Surrogate-model predictions for possibly hypothetical materials (not simulated directly):

tetragonal Hf7MgZr21Ti5Cu28 (P4mm, #99) by ML-r2SCAN => density 8.27 g/cm^3
orthorhombic TaV3Ni2Pd6 (Immm, #71) by ML-r2SCAN => density 10.8 g/cm^3
orthorhombic Ba4Fe9Si3Ir3Au (Pmm2, #25) by ML-r2SCAN => density 7.88 g/cm^3
orthorhombic Y5Rh2Au2 (Cmce, #64) by ML-r2SCAN => density 8.13 g/cm^3
monoclinic Sr4Tl2Hf2O11 (C2, #5) by ML-r2SCAN => density 7.58 g/cm^3
KInAl2Te4 (I422) by ML-vdW-DF-cx => density 4.81 g/cm^3
monoclinic Sc2Ca3Te6 (C2/m, #12) by ML-r²SCAN+rVV10 => density 4.63 g/cm^3
orthorhombic RhCoGa6 (Pmm2, #25) by ML-r2SCAN => density 7.84 g/cm^3
triclinic C7H11ClCuN2Te (P-1, #2) by ML-r²SCAN+rVV10 => density 2.30 g/cm^3
hexagonal La7Y9Ni7Pd9Pb (P-6m2, #187) by ML-r2SCAN => density 7.45 g/cm^3
SrCa2Mg (R-3m) by ML-r2SCAN => density 1.93 g/cm^3
tetragonal Hf3Ni3PoTe4 (P4/m, #83) by ML-r²SCAN+rVV10 => density 9.2 g/cm^3
Zr5ZnSn2 (I4/mmm) by ML-r2SCAN => density 7.34 g/cm^3
Ba3PNTe (P21/m) by ML-r²SCAN+rVV10 => density 4.87 g/cm^3
cubic Ag4RhTe12 (Im-3m, #229) by ML-r2SCAN => density 7.35 g/cm^3
tetragonal YZn4Ga2Si3Pt2 (I4/mmm, #139) by ML-r2SCAN => density 8.01 g/cm^3
monoclinic Mn2OF3 (Pm, #6) by ML-r2SCAN => density 4.35 g/cm^3
orthorhombic NaRbTe2 (Pmc21, #26) by ML-r²SCAN+rVV10 => density 4.17 g/cm^3
monoclinic Sc3Ni4In2 (C2/m, #12) by ML-r2SCAN => density 6.71 g/cm^3
triclinic Cd8Zn3TcTe12 (P1, #1) by ML-r2SCAN => density 5.66 g/cm^3
orthorhombic MgAg3 (Pmm2, #25) by ML-r2SCAN => density 8.21 g/cm^3
monoclinic NiWO4 (P2/c, #13) by ML-r2SCAN => density 8.07 g/cm^3
monoclinic LiCrF4 (P21/c, #14) by ML-r²SCAN+U => density 3.51 g/cm^3
tetragonal La8RhNi5 (I-4, #82) by ML-r2SCAN => density 7.09 g/cm^3
trigonal Co2GeBi6P2Rh (P-3m1, #164) by ML-r²SCAN+rVV10 => density 9.7 g/cm^3
orthorhombic Sn4Ge8Te3As6 (Fmmm, #69) by ML-r²SCAN+rVV10 => density 5.81 g/cm^3
Sr2MgGaAgAs2H4 (P1) by ML-r2SCAN => density 4.51 g/cm^3
IrC (I4mm) by ML-r2SCAN => density 15.3 g/cm^3
tetragonal RbAlSi (P4/nmm, #129) by ML-r2SCAN => density 2.84 g/cm^3
monoclinic Tl3Cr2PaSe6 (C2/m, #12) by ML-r²SCAN+rVV10 => density 7.81 g/cm^3
tetragonal Pd7ZnCr2Se2 (I4/mmm, #139) by ML-r2SCAN => density 9.06 g/cm^3
orthorhombic Ga6Pd2Pb3Au8 (Cmmm, #65) by ML-r2SCAN => density 12.3 g/cm^3